cubic ZrSc₄Al₃Tc₄Ir₆ (100) surface (space group F-43m, #216)
functional: ML-r2SCAN
electron work function: 4.00 eV

rhombohedral K₂Pd₃PtSe₆ (space group R-3m, #166), Fe-for-K substitution
functional: ML-r²SCAN with HSE06 band edges
remark: further charges may be stable
charge-state transition level (-1/0) referenced to the VBM: 1.48 eV

ScTaB4 (space group Immm)
functional: ML-r2SCAN
resistivity ρ at 300 K: 6.9 micro-ohm cm

cubic Cu₃VSe₄(110) covered by rhombohedral BaSiF₆(10-10)
functional: ML-r²SCAN+rVV10
remark: this method failed a lab check
work per unit area to separate the interface into two free surfaces: 0.39 J/m2

amorphous Hf61Ti24Al15 oxynitride with 37% N
functional: ML-r²SCAN+rVV10
remark: a learned potential made the glass
E_form: -2.82 eV atom⁻¹

monoclinic Y₄Sb₂PS (111) surface (space group P2/m, #10)
functional: ML-r²SCAN+rVV10
E_surf: 0.79 J/m2

film of hexagonal CrSi₂(10-10) on cubic Li₃NbO₄(100)
functional: ML-r²SCAN+rVV10 with HSE06 band edges
valence band offset of CrSi₂ with respect to Li₃NbO₄: 4.14 eV

tetragonal SrNi₂Sb₄As₂O₁₈ (space group P-42₁m, #113)
functional: ML-r2SCAN
shear modulus: 82 GPa

tetragonal MgGaAlO₄ (space group P4₁22, #91), Mg antisite on the Al site
functional: an ML model of the study of a defect (r²SCAN, against HSE06's band edges, with one trapped carrier's self-interaction removed)
remark: further charges may be stable
defect formation energy for a midgap Fermi level, minimized over the allowed atomic chemical potentials: 0.33 eV

monoclinic Rb₂CdP₂S₆ (space group P2₁/c, #14), O-for-P substitution
functional: ML-HSE06
remark: further charges may be stable
charge-state transition level (0/+1) referenced to the VBM: 1.74 eV

Hf3Ru on amorphous HfO2 with 4.5 O/nm² between them
functional: ML-r2SCAN
remark: a learned potential made the glass
W_sep (unrelaxed): 3.79 J/m2

monoclinic Y₄N₂S₃ (space group C2/m, #12)
functional: ML-r2SCAN
remark: without LO-TO splitting
top zone-centre optical mode: 649 cm^-1